Surrogate-model predictions

compound  theory  separation work [J/m^2]
Fd-3m LaMg2(110) on I4/mmm HfH2(101)  ML-predicted r2SCAN+rVV10  1.81